Estimates, from a fitted model

# ML-estimated highest Γ-point phonon frequency [cm^-1]; ML-estimated room-temperature thermal conductivity [W/(cm K)]; ML-estimated incompressibility [GPa]; ML-estimated shear modulus [GPa]; ML-estimated microhardness [GPa]
CoDyNa4O7Pb is 583, 0.017, 90, 46.0, 4.4
K2P is 297, 0.013, 21, 9.9, 1.2
InP2Rb3 is 284, 0.011, 20, 9.3, 1.5
MnO4V is 889, 0.039, 74, 40.1, 7.1
In0.95Sn0.05N is 607, 0.35, 130, 58, 8
NaRb3(IrO3)2 is 666, 0.019, 57, 23.5, 4.4
Cr3S2 is 385, 0.044, 100, 57, 4.7
F4KSV is 737, 0.012, 19, 11.9, 2.0